# Output of a DFT surrogate for known or invented materials (not calculations)

When the Ca-Sc-In-Ga compound CaSc<sub>3</sub>In<sub>2</sub>Ga<sub>10</sub> (Pbam) is calculated with ML-DFT-r2SCAN, the shear modulus G is 42.4 GPa.
When Zr<sub>4</sub>C<sub>2</sub>PSb (P-6m2) is calculated with ML-DFT-r2SCAN, the shear modulus G is 87 GPa.